{"compound": "interface between hafnium monosilicide and amorphous zirconia, with 7 O/nm² at the interface", "method": "ML-DFT-r2SCAN", "remark": "a learned potential made the glass; this method failed a lab check", "effective work function (EWF) [eV]": 3.7}
{"compound": "potassium chloride (100) (Fm-3m)/gallium phosphide (100) (F-43m) interface, lattice match 2", "method": "ML-r2SCAN+rVV10", "remark": "this method failed a lab check", "interface separation energy [J/m²]": 0.3}
{"compound": "interface between TiPdGe and germanium (111)", "method": "ML-r2SCAN with HSE06 band edges", "remark": "this method failed a lab check", "E_c − E_F at the interface [eV]": 0.6}
{"compound": "TiZr3C4", "space_group": "R-3m, no. 166", "method": "ML-DFT-r2SCAN", "bulk modulus B [GPa]": 235}
{"compound": "amorphous Ge61As7Se20Te12", "method": "ML-r2SCAN+D3", "remark": "a learned potential made the glass", "predicted band gap E_g excluding band-tail states [eV]": 1.2}
{"compound": "Mg5HfPt6", "space_group": "Cmmm, no. 65", "system": "(010) facet", "method": "ML-DFT-r2SCAN", "workfunction [eV]": 4.2}
{"compound": "Ba7Mn7BeZn3Se18", "space_group": "P21", "method": "ML-DFT-r2SCAN", "predicted bandgap [eV]": 1.9}
{"compound": "glassy Mg0.5B0.35Al0.15O0.71N0.36", "method": "ML-r2SCAN+rVV10", "remark": "a learned potential made the glass", "formation energy per atom [eV/atom]": -2.2}
{"compound": "TiPt8 on AlGaN2(000-1)", "method": "ML-r2SCAN with HSE06 band edges", "remark": "this method failed a lab check", "E_c − E_F at the interface [eV]": 1.9}
{"compound": "TaMnAu2", "space_group": "P4/mmm", "method": "ML-DFT-r2SCAN", "predicted bandgap [eV]": 0.0}
{"compound": "glassy SnO2–SiO2–Al2O3 (51.1 mol% SnO2, 35.2 mol% SiO2, 13.6 mol% Al2O3)", "method": "ML-r2SCAN+rVV10", "remark": "a learned potential made the glass", "formation energy per atom [eV/atom]": -2.4}
{"compound": "glassy Si0.5Sr0.23Ta0.14B0.13O0.59N0.79", "method": "ML-DFT-r2SCAN", "remark": "a learned potential made the glass", "dielectric constant κ (static)": 11}
{"compound": "amorphous Y66Al34 oxide", "method": "ML-r2SCAN+rVV10", "remark": "a learned potential made the glass", "density [g/cm^3]": 4.6}
{"compound": "CsNdS2", "space_group": "R-3m", "system": "at 300 K", "method": "ML-r2SCAN+rVV10", "κ_lat without phonon-isotope scattering [W/m·K]": 3}
{"compound": "InV(BF4)F2", "space_group": "P1, no. 1", "method": "ML-r2SCAN+U", "predicted bandgap [eV]": 2.2}
{"compound": "SrGeO3", "space_group": "C2/c, no. 15", "system": "N-for-O substitution (N_O), in the growth that favours it most", "method": "ML-r2SCAN with HSE06 band edges", "remark": "further charges may be stable", "defect formation enthalpy with the Fermi energy at midgap [eV]": 2.5}